A fitted model's guesses.

When a (201)-oriented monoclinic C$_{14}$H$_8$I$_2$ surface in #15 is calculated with ML-r2SCAN+rVV10, the surface energy is 0.11 J/m².